At the ML-r²SCAN shifted to the HSE06 gap level, La2Th2O7 (#227) shows a predicted onset–gap separation (E_onset − E_gap) of 0.389 eV.
At the ML-r²SCAN+U shifted to the HSE06 gap level, Rb3Ce(AsO4)2 (#164) shows a predicted onset–gap separation (E_onset − E_gap) of 2.040 eV.
At the ML-r²SCAN shifted to the HSE06 gap level, RbPbPO4 (#11) shows a predicted onset–gap separation (E_onset − E_gap) of 0.112 eV.
According to ML-r²SCAN shifted to the HSE06 gap, CaNbSbO6 (#163) has a predicted onset–gap separation (E_onset − E_gap) of 0.295 eV.
According to ML-r²SCAN+rVV10 shifted to the HSE06 gap, C9H16BNO (Cc) has a predicted onset–gap separation (E_onset − E_gap) of 0.046 eV.
At the ML-r²SCAN shifted to the HSE06 gap with spin–orbit coupling level, CaBeGeO4 (#8) shows a predicted onset–gap separation (E_onset − E_gap) of 0.237 eV.
At the ML-r²SCAN shifted to the HSE06 gap level, Y2Mn3Te3O18 (P321) shows a predicted onset–gap separation (E_onset − E_gap) of 0.068 eV.
At the ML-r²SCAN shifted to the HSE06 gap level, Rb2Na4Mg2O5 (#136) shows a predicted onset–gap separation (E_onset − E_gap) of 0.172 eV.
At the ML-r²SCAN+rVV10 shifted to the HSE06 gap level, C24H16S4 (#5) shows a predicted onset–gap separation (E_onset − E_gap) of 0.087 eV.
At the ML-r²SCAN+rVV10 shifted to the HSE06 gap level, Rb3Na5Zn2SbP3 (#1) shows a predicted onset–gap separation (E_onset − E_gap) of 0.390 eV.
According to ML-r²SCAN shifted to the HSE06 gap, K4Si5O12 (#82) has a predicted onset–gap separation (E_onset − E_gap) of 0.768 eV.
At the ML-r²SCAN+U+rVV10 shifted to the HSE06 gap level, CrOF3 (#115) shows a predicted onset–gap separation (E_onset − E_gap) of 0.112 eV.
According to ML-r²SCAN shifted to the HSE06 gap, SnRu3(PO4)4 (#6) has a predicted onset–gap separation (E_onset − E_gap) of 0.093 eV.
According to ML-r²SCAN+rVV10 shifted to the HSE06 gap, Si12H32Br2CuO10 (#2) has a predicted onset–gap separation (E_onset − E_gap) of 0.870 eV.
According to ML-r²SCAN+rVV10 shifted to the HSE06 gap, BiB2RhSe7 (#12) has a predicted onset–gap separation (E_onset − E_gap) of 0.350 eV.
According to ML-r²SCAN shifted to the HSE06 gap, CsY2F7 (#65) has a predicted onset–gap separation (E_onset − E_gap) of 0.345 eV.